1. P213 PtAl(111) on F-43m BAs(111)A, fit 4: ML-r2SCAN+rVV10 interface dipole -0.15 eV
2. rhombohedral BeFeO$_{2}$ in R-3m: ML-r2SCAN+U lead of parallel spins over the best other order -22 meV per magnetic atom
3. triclinic C$_{20}$H$_{36}$N$_{4}$O$_{10}$ in P-1: ML-r2SCAN+rVV10 shifted to the HSE06 gap efficiency of an ideal solar cell 0.5 μm thick by direct absorption 0.0 %
4. hexagonal Bi$_{4}$S$_{7}$Sb in P6$_{3}$/mmc: ML-r²SCAN absorption of a small sphere in water (400 to 700 nm) 6.64 μm²/μm³
5. Pnna SnWO4(010) on P4bm Ba2TiSi2O8(100): ML-r2SCAN+rVV10 with HSE06 band edges conduction offset (film less substrate) -1.35 eV
6. Sc8V7MoO32 in Ama2: ML-r²SCAN largest atomic moment 0.52 μB
7. tetragonal AgY$_{7}$ in I4mm: ML-r²SCAN rms Fermi velocity 2.19 ×10⁵ m/s
8. Mn2CoPd in Fm-3m: ML-r²SCAN largest atomic moment 3.80 μB
9. monoclinic F$_{8}$ScV$_{2}$ in C2/m: ML-r²SCAN resistivity times mean free path along best axis 53.3 ×10⁻¹⁶ Ω m²
10. tetragonal AsCo$_{9}$Hf$_{2}$ in P4/mmm: ML-r²SCAN width of hyperbolic range 0.000 eV
11. SrAg2HfTeS3 in P1: ML-r2SCAN+rVV10 and r2SCAN size of hydrostatic d 7.36 pC/N
12. tetragonal NiPd$_{6}$Sb in P4/nmm: ML-r²SCAN widest phonon gap 0 cm-1